Learned estimates of DFT results for materials that may not exist (not simulated directly):

Na<sub>2</sub>ZrMo<sub>3</sub>O<sub>12</sub> in C2/c, No. 15 / ML-r2SCAN shifted to the HSE06 gap / Abbe value 24
CsSc<sub>3</sub>Te<sub>5</sub> in P2<sub>1</sub>/c, No. 14 / ML-r2SCAN+rVV10 with independent particles and HSE06's gap / Abbe value 7
Li21H15NO8 in P1 / ML-r2SCAN+rVV10 shifted to the HSE06 gap / Abbe value 33
YIn<sub>2</sub>(BO<sub>3</sub>)<sub>3</sub> in P-3c1, No. 165 / ML-r2SCAN shifted to the HSE06 gap / Abbe value 58
MnSn<sub>2</sub>F<sub>6</sub> in P-3m1, No. 164 / ML-r2SCAN+U shifted to the HSE06 gap / Abbe value 24
NaFe<sub>2</sub>O<sub>2</sub>(AsO<sub>4</sub>) in C2/c, No. 15 / ML-r2SCAN shifted to the HSE06 gap / Abbe value 18
CsSr2Nb3O10 in P4/mmm / ML-r2SCAN shifted to the HSE06 gap / Abbe value 26
Np<sub>3</sub>Cd<sub>3</sub>At<sub>4</sub>Br<sub>20</sub> in P2<sub>1</sub>, No. 4 / ML-r2SCAN+rVV10 shifted to the HSE06 gap / Abbe value 8
MgAs2O4 in P42/mbc / ML-r2SCAN shifted to the HSE06 gap / Abbe value 28
Ba<sub>5</sub>ScAl<sub>2</sub>F<sub>19</sub> in Cc, No. 9 / ML-r2SCAN+U shifted to the HSE06 gap / Abbe value 106
C<sub>11</sub>H<sub>15</sub>Ta<sub>5</sub>P<sub>3</sub> in P-1, No. 2 / ML-r2SCAN+rVV10 shifted to the HSE06 gap / Abbe value 9
K<sub>2</sub>Pa(AsO<sub>4</sub>)<sub>2</sub> in P-3, No. 147 / ML-r2SCAN shifted to the HSE06 gap / Abbe value 47